Machine-learned estimates follow: all values approximate what the named method would give, and none is a calculation or measurement. Some random noise has been added.

The Eb (isolated defects minus complex) for neutral pair from neutral constituents for a Be–vacancy defect pair (Be_Si–V_Si) in zinc-blende SiGe (F-43m, no. 216, ordered arrangement of the alloy atoms), according to ML-predicted HSE06 hybrid DFT, is about 0.6 eV.
System: thallium (0001) bonded to O-terminated delafossite-type PtCoO2 (0001) with 9.0 zirconium atoms per square nanometre in between (remark: not checked against measurements); functional: ML-predicted r2SCAN meta-GGA; relaxed work of separation: about 0.2 J/m2.
If ML-predicted r²SCAN+rVV10 is used for an interface holding 4.3e14 atoms/cm² of oxygen between scandium (0001) and TaN-terminated tantalum nitride (0001) (ε-TaN type) (remark: this method has passed no lab check, and failed one on pairs that react), the resulting relaxed film-substrate work of separation is 5.1 J/m2.
What does ML-predicted r2SCAN meta-GGA give for the dopant segregation energy of one hydrogen atom in an interstitial position at the interface that silicon (100) forms with molybdenum (bcc) (remark: an idealized interface)? -0.74 eV.
The entry for a gallium-on-indium substitution next to iron at an interstitial site in bixbyite indium oxide (Ia-3, cubic) records the ML-predicted HSE06 hybrid DFT binding energy (positive if they attract) (between neutral defects) as 0.8 eV.
In ML-predicted HSE06 hybrid DFT, the pair binding energy for neutral pair from neutral constituents (energy released on pairing) associated with the Zr–Bi complex (Zr<sub>i</sub>–Bi<sub>Ge</sub>) in zinc blende Si<sub>0.5</sub>Ge<sub>0.5</sub> (F-43m, long-range-ordered alloy) is 0.34 eV.
The ML-predicted HSE06 hybrid DFT number for the interstitial trapping energy of the B_i defect trapped by the vacancy-centred Sb3V cluster in germanium (remark: all defects neutral) is 3.76 eV.
Turning to La on Ge's site next to interstitial Al in zinc-blende SiGe (F-43m, an ordered alloy), the ML-predicted HSE06 hybrid DFT pair binding energy (neutral defects, positive if bound) amounts to 2.9 eV.
According to ML-predicted HSE06 hybrid DFT, the E_bind (> 0 is attractive) for neutral defects for a pair made of substitutional hydrogen on the oxygen site and substitutional cadmium on the tin site in rutile tin dioxide (P42/mnm, tetragonal) equals 1.8 eV.
Turning to the chromium (110)-on-rock salt-type vanadium nitride (110) interface carrying sulfur impurities at 8.4e14 cm⁻² (remark: this method has passed no lab check, and failed one on pairs that react), the ML-predicted r²SCAN+rVV10 relaxed adhesion energy (work per area to split the interface, minimized over which surface keeps the impurity) amounts to 0.99 J/m2.
Using ML-predicted r²SCAN+rVV10, we find that the relaxed adhesion energy (work per area to split the interface, minimized over which surface keeps the impurity) for nickel monoaluminide (110) deposited over 7.8e14 atoms/cm² of sulfur on Si-terminated 312 MAX-type titanium silicon carbide (0001) (remark: this method has passed no lab check, and failed one on pairs that react) is 0.8 J/m2.
With the ML-predicted r2SCAN meta-GGA functional, the segregation energy per dopant atom for the platinum interstitial located at the silicon (111)/lanthanum boundary (remark: an idealized interface) works out to -3.1 eV.
Next is As on Te's site next to interstitial Ni in zinc-blende CdTe (F-43m), where ML-predicted HSE06 hybrid DFT puts the binding energy (positive if they attract) (between neutral defects) at about 1.3 eV.
